These calculated values have been blurred a little, so none is exact

Crystal & Case & Theory & Kinetic barrier to long-range diffusion (in all three dimensions) [eV] \\
\hline
zinc-blende GaAs & Pd(i) carrying total charge 0 & approximate r2SCAN & 0.47 \\